A fitted model's guesses for materials that may not exist (not simulated directly)

| Formula | Symmetry | System | Theory | Surface energy σ [J m⁻²] |
|---|---|---|---|---|
| MgZn7In8P8S8 | P1 | (111) surface | ML-r2SCAN meta-GGA | 0.66 |